Machine-learning estimates for real and hypothetical materials:

Compound	Space group	Case	Functional	Remark	Result
BaBe₂Al₂N₄	P4₂/m	-	ML-r²SCAN	-	E_f -1.28 eV/atom
NaBiS₂	Pnma	-	ML-HSE06 with spin-orbit coupling	-	predicted band gap 1.98 eV
Y₂CuInSe₄	Cmcm	-	ML-r²SCAN	-	αV/3 at 300 K 17.0 ppm/K
Sm₂O₂(CN₂)	P3̄m1	-	ML-r²SCAN+D4	4f levels left out	predicted band gap 4.25 eV
Fd3̄m ZnAl₂S₄(110)/Fm3̄m Ba₂MgWO₆(110) heterointerface, fit 2	-	-	ML-r²SCAN+rVV10 with HSE06 band edges	-	VBO (ZnAl₂S₄ − Ba₂MgWO₆) 1.15 eV
GaAlF₆	R3̄	point defect Mg(Ga)	ML-r²SCAN with HSE06 band edges	further charges may be stable	charge-state transition level (-/0) referenced to the VBM 3.06 eV
NiMn₂	Fd3̄m	-	ML-r²SCAN	-	αV/3 at 300 K 13.7 ppm/K
amorphous As53Al44Ti3 oxynitride with 15% N	-	-	ML-r²SCAN	a learned potential made the glass	energy of formation -2.23 eV/atom
Au alloyed with N (T = 600 K)	-	-	ML-r²SCAN	-	Gibbs free energy of grain boundary segregation -0.33 eV
TaLa₄S₄ (130) surface	I4/m	-	ML-PBEsol	-	vacuum work function 2.53 eV
In₀.₁₈₇₅Ga₀.₈₁₂₅P/Al₀.₆₂₅Ga₀.₃₇₅P heterojunction (substrate: GaAs(001))	-	-	ML-HSE06 + spin-orbit coupling	this method failed a lab check	VBO (In₀.₁₈₇₅Ga₀.₈₁₂₅P − Al₀.₆₂₅Ga₀.₃₇₅P) 0.30 eV
amorphous 46B₂O₃-54SiO₂ (mol%)	-	-	ML-r²SCAN+rVV10	a learned potential made the glass	Young's modulus of elasticity 33.9 GPa
PbO	Pbcm	point defect Ta(Pb)	ML-HSE06	further charges may be stable	charge-state transition level (0/+) referenced to the VBM 2.92 eV
R3̄ MgTiO₃(0001)/Cmcm InPO₄(010) heterointerface	-	-	ML-r²SCAN+rVV10 with HSE06 band edges	-	VBO (MgTiO₃ − InPO₄) 2.60 eV
amorphous Si75La15Ti10 oxide	-	-	ML-r²SCAN with HSE06's shift	a learned potential made the glass; this method failed a lab check	predicted Tauc gap 4.86 eV
Cmme Pb2OClF(001) on P4mm BaTiO3(110)	-	-	ML-r²SCAN+rVV10 with HSE06 band edges	-	VBO (Pb₂OClF − BaTiO₃) 0.17 eV
ZnTi5N6	C2/m	-	ML-PBEsol	-	predicted band gap 0.00 eV
amorphous Ge₉Sb₇Se₈₄	-	-	ML-HSE06	a learned potential made the glass	predicted E_gap (excl. tail states) 2.07 eV
SrNi₂Ge₃N₆	I4̄2d	-	ML-r²SCAN	-	E_f -0.26 eV/atom
Zr₄GeB (201̄) surface	C2/m	-	ML-r²SCAN+rVV10	-	surface formation energy 1.95 J/m^2
BaAcMnS₄ (010) surface	Cmcm	-	ML-r²SCAN	-	surface formation energy 0.45 J/m^2
Fm3̄m CaF₂(110) on an Im3̄m K(110) substrate	-	-	ML-r²SCAN+rVV10	this method failed a lab check	work per unit area to separate the interface into two free surfaces 0.50 J/m^2
amorphous 43.6SiO₂-15.4Ta₂O₅-28.2ZrO₂-12.8La₂O₃ (mol%)	-	-	ML-r²SCAN+rVV10	a learned potential made the glass	formation energy E_f -3.30 eV/atom
Ba2CuO2Br	R-3m	-	ML-r²SCAN	-	r2SCAN electronic dielectric constant 3.57